Compound; Functional; Remark; Electron barrier [eV]
monolayer PtSe2 on Au(110); ML-r2SCAN+rVV10 with HSE06 band edges; this method failed a lab check; 0.79